ML-HSE06 gives Cu3 F4 Na2 O12 P4 in P2_1/c, no. 14 a predicted electronic band gap of 4.10 eV. ML-r2SCAN gives RhAl3 in P63/mmc an αV/3 at 300 K of 10.1 ×10⁻⁶ K⁻¹. ML-r2SCAN+rVV10 gives the β-gallia-structured Ga2O3(100)–Ca(001) interface (remark: this method failed a lab check) a reversible work per unit area to separate the interface into two free surfaces of 1.57 J/m^2. ML-r2SCAN gives K7 Nb9 O27 Sn1 in Pm, no. 6 a mh* of 2.83 m_e.